Estimates, from a fitted model

Table. ML-estimated atomic volume [Å³ per atom].
FeSbTe2 (P21/c), 26
Na6Cs3AlSb4, 34
As3N5, 13.7
KAlTe2O6, 15.3
RbPbCO3F, 17.0
CsAl2AgS4, 26
Ca4Ga6O12Te, 16.3
Mn3SrO, 16.1
TlAsH3O4F, 12.9
V2Fe2CaO8F2, 12.8
TaBi4IO8, 16.7
Li2PdPt, 13.5
B2CaRu2, 14.2
Tb2NiB8O16, 9.1
Na3WFO4, 14.6
RbPS3, 27